monoclinic H₂₁C₂₉SBrO₅ [No. 5] by ML-DFT-r2SCAN → refractive index (RI) 1.73
tetragonal ScTiSn [No. 129] by ML-DFT-r2SCAN → density of states at the Fermi level 0.491 per eV per atom
triclinic CuP₁₀ [No. 2], Si_{P} center by ML-r2SCAN+rVV10 with HSE06 band edges (remark: further charges may be stable) → E_c − ε(+1/0) 1.53 eV
tetragonal Sr₄MnTe₅ [No. 82] by ML-r2SCAN+rVV10 → maximum local magnetic moment 4.5 μ_B
orthorhombic Mg₇Ag₉Sn₆MoRh₆ [No. 55] by ML-DFT-r2SCAN → log-log slope of magnetic moment versus volume 1.81
monoclinic Sc₂In₂Ag₄Sb₂Mo [No. 7] by ML-DFT-r2SCAN → D(E_F) 0.307 per eV per atom
UAl2O6 [C2/c] by ML-r2SCAN+rVV10 and r2SCAN → largest ω_LO among the polar modes 950 1/cm
ScNbC2 [R-3m] by ML-DFT-r2SCAN → inverse volume compressibility 237 GPa
tetragonal YRh₄Zn₂Ga [No. 123] by ML-DFT-r2SCAN → bulk-to-shear modulus ratio 2.47
tetragonal ScCu₅Sb [No. 123] by ML-DFT-r2SCAN → single-crystal elastic constant C12 66 GPa
monoclinic MgPtGa [No. 10] by ML-DFT-r2SCAN → R at λ = 550 nm 61.3 %
trigonal C₆H₁₅BrPb₃NaO₃ [No. 159] by ML-r2SCAN+rVV10 and r2SCAN → Frohlich constant for electrons 3.22
GaSnTe [P213] by ML-DFT-r2SCAN → transverse acoustic velocity 1.79 km s⁻¹
orthorhombic Gd₃Bi₅S₁₂ [No. 38] by ML-DFT-r2SCAN → gravimetric heat capacity at constant volume (298 K) 0.248 J/(g K)
Sc8Ga3Ni13Au3 [R3m] by ML-DFT-r2SCAN → volume-normalized absorption cross section of a small nanosphere in water (700–1350 nm) 5.51 μm²/μm³
YZr3P2 [I4mm] by ML-DFT-r2SCAN → density of states at the Fermi level 0.621 per eV per atom
monoclinic Cd₅Pt₂O₁₂ [No. 12] by ML-DFT-r2SCAN → single-crystal elastic constant C44 41.6 GPa
orthorhombic Sc(SeO₃)Cl [No. 62], at 300 K by ML-DFT-r2SCAN → lattice thermal conductivity κ_L for 100 nm grains 2.14 W/m·K
amorphous 53.5ZrO₂·39.6SrO·7Al₂O₃ by ML-r2SCAN+rVV10 (remark: a learned potential made the glass) → average number of nearest neighbors per cation 6.05
rhombohedral Cu₃ScAl₂O₆ [No. 148], at 300 K by ML-DFT-r2SCAN → κ-weighted median phonon speed 4.29 km s⁻¹
triclinic KFeHGaP₂O₉ [No. 2] by ML-r2SCAN+U shifted to the HSE06 gap → estimated absorption onset relative to the band gap 0.060 eV
tetragonal Sr₂RhGa₈ [No. 123] by ML-DFT-r2SCAN → ρ_0 × λ 16.9 ×10⁻¹⁶ Ω m²
triclinic C₁₆H₁₂Br₂O₆Zn [No. 2] by ML-r2SCAN+rVV10 → density 2.17 g/cm3
cubic Sn₄ON₃ [No. 221] by ML-optB86b-vdW → atomic volume 14.2 Å³ per atom
trigonal In₁₀VAl₆ [No. 162] by ML-DFT-r2SCAN → density of states at the Fermi level 0.404 per eV per atom
monoclinic CsPWO₃F₁₂ [No. 14] by ML-r2SCAN+rVV10 → Debye temperature 163 K
Al2FeGa [P4/mmm] by ML-DFT-r2SCAN → universal anisotropy index A^U 0.47
Sr2Mg5Zn8In6 [C2/m] by ML-DFT-r2SCAN → R at λ = 450 nm 75.6 %
orthorhombic VCuGaAl [No. 47] by ML-DFT-r2SCAN → transverse acoustic velocity 3.71 km s⁻¹
rhombohedral Sn₂(TeO₄)₃ [No. 148] by ML-r2SCAN shifted to the HSE06 gap → long-wavelength birefringence 0.044
Y3Mg3IrZn2 [P4mm] by ML-DFT-r2SCAN → R at λ = 550 nm 58.2 %
amorphous In₉Sb₂₈Te₆₃ by ML-r2SCAN+rVV10 (remark: a learned potential made the glass) → average coordination number Z 2.8